compound; symmetry; method; high-frequency dielectric constant ε∞ (r2SCAN)
KScF4; Pmmn; ML-r2SCAN; 2.1